ML estimates

At the ML-r2SCAN and HSE06 level, rubidium strontium orthophosphate [Pnma] shows a phonon contribution to the static permittivity of 5.9.

At the ML-r2SCAN and r2SCAN+rVV10 level, rubidium bromide [P42/ncm] shows a phonon contribution to the static permittivity of 2.56.

According to ML-r²SCAN, magnesium orthovanadate [Cmce] has a phonon contribution to the static permittivity of 5.2.

According to ML-r²SCAN, potassium heptafluoroprotactinate(V) [C2/c] has a phonon contribution to the static permittivity of 7.0.

According to ML-r2SCAN and r2SCAN+rVV10, Rb3Sb2Cl9 [P-3m1] has a phonon contribution to the static permittivity of 10.2.

At the ML-r²SCAN level, Ra4AgAuO6 [Cmcm] shows a phonon contribution to the static permittivity of 11.8.

At the ML-r²SCAN level, Sr3CaNb2O9 [P-3m1] shows a phonon contribution to the static permittivity of 65.

At the ML-r²SCAN level, BiRhS [P213] shows a phonon contribution to the static permittivity of 6.6.